1. hexagonal MoSe2(0001)/cubic BaSe(100) stack: ML-r2SCAN+rVV10 with HSE06 band edges valence offset (film less substrate) -0.2 eV
2. ScAgP2Te6 (2L): ML-r2SCAN+rVV10 (remark: this method failed a lab check) work of separation 0.28 J/m²
3. Ga2GeS (110) [I-42d]: an ML model of the study of adsorption in HSE06+D4 (starting from r2SCAN+rVV10's structures) adsorption energy of CO by HSE06+D4 -0.4 eV
4. ordered Bi2Se2.5S0.5 [Cm]: ML-r2SCAN+rVV10 mean electron mass 0.23 m_e
5. Ca3V2Se8 [R-3m]: ML-HSE06 hybrid DFT electronic permittivity 6.9
6. YRu6As4 [P-6m2]: ML-r2SCAN meta-GGA mean linear thermal expansion at 300 K 8 ppm/K
7. PtTl on amorphous SiO2: ML-r2SCAN meta-GGA (remark: a learned potential made the glass) unrelaxed work of separation 0.1 J/m²
8. ordered In0.5Ga1.5O3 [P21/c], T = 300 K: ML-r2SCAN meta-GGA isotopically pure lattice thermal conductivity 4 W/(m K)
9. interface of Al0.1875In0.8125As with AlSb0.375As0.625, (110) orientation, at the in-plane lattice constant of GaAs0.4375P0.5625: ML-HSE06+SOC (remark: this method failed a lab check) hole barrier from the first layer into the second 0.1 eV
10. amorphous As72Mg28 oxide: an ML model of a learned potential density 3.5 g/cm³
11. cubic SiC2N4(111) covered by hexagonal Ta2AlC(0001): ML-r2SCAN+rVV10 (remark: this method failed a lab check) work of separation 2.3 J/m²
12. non-crystalline Y20.6Ge16.2O63.2: ML-HSE06 hybrid DFT (remark: a learned potential made the glass) estimated gap with tail states 4.9 eV
13. Ba8Pt8Te8SO47 [P1]: ML-r2SCANh static permittivity 10
14. tetragonal CsN3(100)/monoclinic AlNbO4(001) stack: ML-r2SCAN+rVV10 with HSE06 band edges valence offset (film less substrate) 1.1 eV
15. ZnO/In0.3125Al0.1875Ga0.5N on GaN(10−10): ML-HSE06+SOC (remark: this method failed a lab check) electron barrier from the first layer into the second -0.2 eV
16. MgInAsSe [R3], neutral Se-site vacancy (V_Se), Se-rich conditions: ML-r2SCAN meta-GGA defect formation energy 3.6 eV
17. non-crystalline Al11.6Hf11.6Ti7.8Si4.2O64.7: ML-r2SCAN+rVV10 (remark: a learned potential made the glass) formation energy -3.4 eV/atom
18. LaPt5/Si(110) Schottky junction, with Ge segregation: ML-r2SCAN meta-GGA interface energy -0.5 J/m²
19. NiAs/AlGaN2(000-1) Schottky junction: ML-r2SCAN with HSE06 band edges (remark: this method failed a lab check) electron barrier 2.3 eV
20. Bi4Te3Se2S [R-3m]: ML-r2SCAN+rVV10 estimated band gap 0.6 eV
21. Mg4SeO7 [F-43m]: ML-HSE06 hybrid DFT estimated band gap 2.6 eV
22. Ba6Ag2S (100) [P21/c]: ML-r2SCAN+rVV10 surface energy 0.4 J/m2
23. Os(10-10)/1L-GeSe: ML-r2SCAN+rVV10 with HSE06 band edges (remark: this method failed a lab check) electron barrier 0.8 eV
24. NbB2 (001) [I41/amd]: ML-r2SCAN meta-GGA work function 4.6 eV